A fitted model's guesses (not first-principles results)

Formula & Space group & Theory & Remark & Result \\
\hline
amorphous Hf81Al14Cu5 oxide & - & ML-r2SCAN & a learned potential made the glass & static relative permittivity 18.0 \\
MgBe2(PO4)2 & P-3m1, no. 164 & ML-r2SCAN & - & effective mass of holes 2.64 m0 \\